| Crystal | Theory | Remark | ε(0) |
|---|---|---|---|
| amorphous Sn52Cr26Ge19Al3 oxide | ML-DFT (r2SCAN) | a learned potential made the glass | 13 |
| amorphous Zn42Ga28Ba20Sb10 oxide | ML-DFT (r2SCAN) | a learned potential made the glass | 13 |